SrLaMgRuO6 (C2/m) by ML-r2SCAN meta-GGA → hole effective mass m$_p$* 3.7 m₀